Throughout this document, values are a machine-learned model's estimates of what the named functional would produce, not calculations or measurements. Some random noise has been added.

System: the Au(111)/MoN-ended MoN(11-20) (δ-MoN structure) stack with C at 1/2 monolayer coverage between the layers (remark: not checked against measurements); functional: ML-estimated r2SCAN; separation energy per unit area (after relaxation, impurity kept on the side that minimizes the energy): 1.2 J/m2.
Based on ML-estimated HSE06, the pair binding strength (energy by which the neutral pair lies below its separate neutral constituents) for the Co_i defect paired with one Mo atom in place of a host Si atom at nearest-neighbour distance in Si (Fd-3m) is estimated at 1.6 eV.
As for S substituting for Si at the boundary between Si(001) and a film of Y2C (remark: an idealized interface), the segregation energy (final minus initial energy as the dopant leaves the semiconductor interior for the best interface site) with ML-estimated r2SCAN comes out at -4.46 eV.
The predicted interface segregation energy (lowest-energy interface site minus semiconductor bulk site) for one Cu atom in an interstitial position at the plane of contact between VPd3 (relaxed from COD 2311010) and SiGe(001) (remark: an idealized interface), using ML-estimated r2SCAN, is -1.8 eV.
We report the ML-estimated r2SCAN minimum segregation energy (interface minus semiconductor interior, at the most favourable site) for interstitial Ru at the amorphous Zr0.7La0.3O1.85/Si(001) interface (remark: an idealized interface; a learned potential made the glass) as -0.2 eV.
The entry for one B atom in an interstitial position where Mo meets Si(110) (remark: an idealized interface) records the ML-estimated r2SCAN segregation energy (dopant energy at the best interface site minus that inside the semiconductor) as -3.3 eV.
When substitutional As on the Si site where amorphous Al0.7Ca0.3O1.35 meets SiGe3(001) (remark: an idealized interface; a learned potential made the glass) is treated with ML-estimated r2SCAN, the best-site segregation energy (interface minus semiconductor interior) is -1.1 eV.
With the ML-estimated HSE06 functional, the pair stabilization energy (energy saved by combining two neutral defects into a neutral complex) for substitutional Sc in the first coordination shell of Au at an interstitial site in Si works out to 2.9 eV.
Evaluating the best-site segregation energy (interface minus semiconductor interior) for the Os/Si(110) interface with substitutional Al on the Si site (remark: an idealized interface) with ML-estimated r2SCAN gives -1.76 eV.
The ML-estimated r2SCAN prediction for the relaxed work of adhesion of the Ag(111)/rutile-type IrO2(110) stack with 2.1e14 P atoms per square centimetre between the layers (remark: not checked against measurements) is 1.1 J/m2.
With exchange and correlation described by ML-estimated HSE06, the trapping energy (energy released when the neutral cluster binds one more neutral interstitial) for the complex formed when a single Pt interstitial joins a single CV defect in Ge (Fd-3m) is about 4.4 eV.
This section concerns Bi on a host lattice site at the boundary between Si(110) and a film of Zn (remark: an idealized interface), whose dopant segregation energy in ML-estimated r2SCAN is -1.9 eV.
Turning to an extra Li atom between lattice sites paired with the Ag interstitial at nearest-neighbour distance in SiGe, ordered as zinc blende (the real alloy is random), the ML-estimated HSE06 pair binding energy (neutral charge states, negative if unbound) amounts to 0.92 eV.
